Approximate values from a learned model (not calculations)

## tetragonal F4K2O2Os in No. 139
ML-HSE results
predicted band gap: 3.18 eV

## Ru(OSbN)2 in C2/m
ML-HSE results
predicted band gap: 1.04 eV

## orthorhombic C13H11NS2 in No. 19
ML-HSE results
predicted band gap: 3.57 eV

## monoclinic Lu3Sc2Te7 in No. 12
ML-HSE results
predicted band gap: 0.00 eV

## PdAu3Si2 in Pmc21
ML-HSE results
predicted band gap: 0.00 eV

## orthorhombic Br5C2Sb4 in No. 71
ML-HSE results
predicted band gap: 0.11 eV

## orthorhombic Ag3CaSb2 in No. 71
ML-HSE results
predicted band gap: 0.00 eV

## AlSCl in Pmmn
ML-HSE results
predicted band gap: 4.11 eV

## orthorhombic Fe3Ga2O24Si6Sr6 in No. 40
ML-HSE results
predicted band gap: 3.33 eV

## trigonal BaMg2Sb2 in No. 164
ML-HSE results
predicted band gap: 1.34 eV

## rhombohedral Ca4Na9Nb3Se18Sr2 in No. 160
ML-HSEsol results
predicted band gap: 2.06 eV

## monoclinic C11H12N4O in No. 15
ML-HSE results
predicted band gap: 4.00 eV

## trigonal AsCaO6V in No. 163
ML-HSE results
predicted band gap: 3.08 eV

## BaPbCrTaO6 in Pc
ML-HSE results
predicted band gap: 3.63 eV

## trigonal CrLaMoO6 in No. 163
ML-HSE results
predicted band gap: 2.71 eV

## monoclinic CsKS8Si2Yb2 in No. 15
ML-G0W0 with spin-orbit coupling results
predicted band gap: 2.62 eV